Properties predicted by machine learning (not calculations):

[ML-r²SCAN + SOC] RbMnAcF6 (P21/m): SOC-corrected r2SCAN band gap = 3.54 eV